{"compound": "La2Y3S6", "space_group": "C2/m", "method": "ML-r²SCAN+rVV10", "rigidity modulus [GPa]": 43.7}